Estimates for ideal, clean interfaces

Q: What does ML-estimated r2SCAN+rVV10 give for TaAs2 (20-1)/V3S (110)?
A: The interfacial work of separation is 2.69 J/m².

Task: estimate the ML-estimated r2SCAN+rVV10 result for YNi2 (110)/TaO2 (100).
Answer: interfacial work of separation 2.39 J/m²

Task: estimate the ML-estimated r2SCAN+rVV10 result for K2PdCl4 (100)/LaNbO4 (22-1).
Answer: interfacial work of separation 0.41 J/m²

Task: estimate the ML-estimated r2SCAN+rVV10 result for VP (10-10)/SrGa4 (112).
Answer: interfacial work of separation 1.64 J/m²

Q: What does ML-estimated r2SCAN+rVV10 give for Fd-3m ScNi2(100) on Fm-3m Rh(110)?
A: The interfacial work of separation is 4.76 J/m².

Q: What does ML-estimated r2SCAN+rVV10 give for Fm-3m LiF(100) on Cmcm DyCl3(010)?
A: The interfacial work of separation is 0.21 J/m².

Task: estimate the ML-estimated r2SCAN+rVV10 result for TiGa3 (001)/Gd2BiO2 (001).
Answer: interfacial work of separation 2.72 J/m²

Task: estimate the ML-estimated r2SCAN+rVV10 result for P4/mbm Mo3B2(100) on P-62m TaN(10-10).
Answer: interfacial work of separation 4.49 J/m²

Task: estimate the ML-estimated r2SCAN+rVV10 result for SiC2N4 (111)/TeO3 (0001).
Answer: interfacial work of separation 1.59 J/m²

Q: What does ML-estimated r2SCAN+rVV10 give for Ru (10-10)/BiAlO3 (11-20) (remark: this method failed a lab check: work of separation)?
A: The interfacial work of separation is 2.27 J/m².

Task: estimate the ML-estimated r2SCAN+rVV10 result for TaRu (111)/Hf3Al3C5 (0001).
Answer: interfacial work of separation 3.65 J/m²

Task: estimate the ML-estimated r2SCAN+rVV10 result for Dy (10-10)/Sm (0001).
Answer: interfacial work of separation 2.13 J/m²

Q: What does ML-estimated r2SCAN+rVV10 give for Fm-3m Pd(100) on Pm-3m Ti3AlN(100)?
A: The interfacial work of separation is 4.62 J/m².

Task: estimate the ML-estimated r2SCAN+rVV10 result for RuAl (110)/ZnSb2O6 (100) (remark: this method failed a lab check: work of separation).
Answer: interfacial work of separation 2.72 J/m²

Q: What does ML-estimated r2SCAN+rVV10 give for Al(001) on Mo2B(101) (CuAl2 structure) (remark: this method has passed no lab check, and failed one on pairs that react)?
A: The interfacial work of separation is 4.1 J/m².

Task: estimate the ML-estimated r2SCAN+rVV10 result for P63/mmc Pt2B(0001) on Fm-3m Li2S(111) (remark: this method failed a lab check: work of separation).
Answer: interfacial work of separation 1.25 J/m²

Q: What does ML-estimated r2SCAN+rVV10 give for WO3 (001)/NaCl (100)?
A: The interfacial work of separation is 0.23 J/m².

Task: estimate the ML-estimated r2SCAN+rVV10 result for Mo3Si (100)/MgWO4 (110) (remark: this method failed a lab check: work of separation).
Answer: interfacial work of separation 1.79 J/m²

Task: estimate the ML-estimated r2SCAN+rVV10 result for W2C (010)/Ta2O5 (110) (remark: this method failed a lab check: work of separation).
Answer: interfacial work of separation 2.27 J/m²

Q: What does ML-estimated r2SCAN+rVV10 give for Tl (0001) deposited on BeAl2O4 (100) (remark: this method failed a lab check: a work of adhesion's change between two substrates)?
A: The interfacial work of separation is 0.89 J/m².

Task: estimate the ML-estimated r2SCAN+rVV10 result for Sr (10-10)/Sr3P2O8 (01-12) (remark: this method failed a lab check: work of separation).
Answer: interfacial work of separation 0.87 J/m²

Task: estimate the ML-estimated r2SCAN+rVV10 result for Nb2Se (100)/W5Si3 (100).
Answer: interfacial work of separation 2.21 J/m²

Task: estimate the ML-estimated r2SCAN+rVV10 result for I4/mcm W5Si3(110) on Pnma SnS(100) (remark: this method failed a lab check: work of separation).
Answer: interfacial work of separation 1.48 J/m²

Task: estimate the ML-estimated r2SCAN+rVV10 result for Ba2Nb5O9 (001)/Nb2C (201).
Answer: interfacial work of separation 2.88 J/m²

Q: What does ML-estimated r2SCAN+rVV10 give for HfB12 (110)/Te2O5 (001) (remark: this method failed a lab check: work of separation)?
A: The interfacial work of separation is 2.37 J/m².

Q: What does ML-estimated r2SCAN+rVV10 give for Pnma PtGe(001) on C2/c Ba2ZnO3(001) (remark: this method failed a lab check: work of separation)?
A: The interfacial work of separation is 1.26 J/m².

Task: estimate the ML-estimated r2SCAN+rVV10 result for PdHg (101)/CuAl (10-1).
Answer: interfacial work of separation 2.47 J/m²

Task: estimate the ML-estimated r2SCAN+rVV10 result for ZnCN2 (100)/La2Si2O7 (001).
Answer: interfacial work of separation 1.48 J/m²

Q: What does ML-estimated r2SCAN+rVV10 give for Pm-3m Rb3AuO(110) on P21/c NdS2(100)?
A: The interfacial work of separation is 0.51 J/m².

Q: What does ML-estimated r2SCAN+rVV10 give for P4/mbm Nb3B2(100) on P6222 CrSi2(10-10) (remark: this method failed a lab check: work of separation)?
A: The interfacial work of separation is 5.49 J/m².

Task: estimate the ML-estimated r2SCAN+rVV10 result for LaGa2 (10-12)/ThOTe (001) (remark: this method failed a lab check: work of separation).
Answer: interfacial work of separation 0.97 J/m²

Q: What does ML-estimated r2SCAN+rVV10 give for Ac (100)/VN (100)?
A: The interfacial work of separation is 1.84 J/m².